Estimated by a model fitted to DFT

hexagonal GaN, S on N's site next to interstitial Ni | ML-HSE06 | binding energy of the neutral pair 0.05 eV
anatase TiO2 in I41/amd, tantalum replacing a titanium atom paired with substitutional zinc on the titanium sublattice | ML-HSE06 | binding energy with the Fermi level at the host's own trapped hole's level 0.07 eV
4H-SiC, interstitial vanadium neighboring a F-on-C substitution | ML-HSE06 hybrid DFT | binding energy (positive if they attract) (F_C(+3) + vanadium_i(+2) → F_C–vanadium_i(+5)) -1.79 eV
wurtzite AlN, P_Al-Si_Al pair | surrogate HSE06 | fixed-charge binding energy (q = -1) 1.38 eV
m-HfO2, Lu substituting for Hf next to an interstitial N atom | estimated HSE06 | binding energy (positive if they attract) (Lu_Hf(-1) + N_i(+1) → Lu_Hf–N_i(0)) 0.55 eV
monoclinic ZrO2 in P21/c, complex of N at a site normally held by O and a single As atom replacing O at nearest-neighbour separation | surrogate HSE06 | binding energy (positive if they attract) (As_O(-1) + N_O(-1) → As_O–N_O(-2)) -0.08 eV
α-Al2O3, Ge_Al-W_Al complex | ML-estimated HSE06 | pair binding energy for a Fermi level at the conduction band's bottom -0.44 eV
bixbyite In2O3 in Ia-3, nearest-neighbour pair of one Mg atom in place of a host In atom and a single Ta atom replacing In | estimated HSE06 | charge-neutral pair binding energy 2.74 eV
bulk 2H-MoS2, Ge_Mo-Ge_Mo pair | estimated HSE06 | binding energy for all-neutral constituents 0.01 eV
α-quartz SiO2, one Zr atom in place of a host Si atom and one Na atom in place of a host Si atom on neighbouring sites | ML-predicted HSE06 | stabilization energy of the pair in Na_Si(-1) + Zr_Si(0) → Na_Si–Zr_Si(-1) 1.39 eV
diamond cubic Si, complex of interstitial Cr and a Fe interstitial | ML-HSE06 | binding energy associated with Cr_i(+1) + Fe_i(+1) → Cr_i–Fe_i(+2) 0.14 eV
wurtzite ZnO in P63mc, vacancy of O next to interstitial vanadium (V, which isn't a vacancy) | estimated HSE06 | binding energy of the complex for Vac_O•• + vanadium_i••• ⇌ (Vac_O-vanadium_i)••••• (> 0 is attractive) -2.03 eV